Estimated by a model fitted to DFT

the cubic Lu₂Sn₂O₇(110)/cubic ScF₃(110) interface was studied in ML-estimated r2SCAN+rVV10, where its ideal work of separation (W_sep) equals 1.07 J/m^2.
Within ML-estimated r2SCAN+rVV10, P63/mmc Hf3Al3C5(0001) on Fm-3m MgO(100) (remark: this method failed a lab check: work of separation) is found to have an ideal work of separation (W_sep) of 1.15 J/m^2.
Within ML-estimated r2SCAN+rVV10, P63/mmc WB2(0001) on Pmmn RuB2(110) is found to have an ideal work of separation (W_sep) of 5.85 J/m^2.
Within ML-estimated r2SCAN+rVV10, the cubic TaIr₃(111)/InSe(0001) [P6₃/mmc] interface (remark: this method failed a lab check: work of separation) is found to have an ideal work of separation (W_sep) of 1.04 J/m^2.
Within ML-estimated r2SCAN+rVV10, YF₃(010) covered by Ir(001) (remark: this method failed a lab check: a work of adhesion's change between two substrates) is found to have a separation work of 0.48 J/m^2.
Within ML-estimated r2SCAN+rVV10, the cubic Rh(110)/trigonal PtSe₂(0001) interface is found to have an ideal work of separation (W_sep) of 1.89 J/m^2.
Within ML-estimated r2SCAN+rVV10, the cubic AgI(100)/orthorhombic RuSb₂(110) interface is found to have an ideal work of separation (W_sep) of 0.56 J/m^2.
Within ML-estimated r2SCAN+rVV10, the cubic PaAs(100)/hexagonal MoN(10-10) interface is found to have an ideal work of separation (W_sep) of 2.88 J/m^2.
the orthorhombic TiSi(210)/tetragonal Bi₂MgO₆(100) interface was studied in ML-estimated r2SCAN+rVV10 (remark: this method failed a lab check: work of separation), where its ideal work of separation (W_sep) equals 4.45 J/m^2.
Within ML-estimated r2SCAN+rVV10, the orthorhombic Cr₃C(011)/hexagonal Mg(10-10) interface is found to have an ideal work of separation (W_sep) of 2.89 J/m^2.
Within ML-estimated r2SCAN+rVV10, the cubic LuIr₂(111)/monoclinic CaAl₄O₇(100) interface (remark: this method failed a lab check: work of separation) is found to have an ideal work of separation (W_sep) of 1.68 J/m^2.
the cubic TiRu(110)/rhombohedral RbLaS₂(10-11) interface was studied in ML-estimated r2SCAN+rVV10 (remark: this method failed a lab check: work of separation), where its ideal work of separation (W_sep) equals 1.4 J/m^2.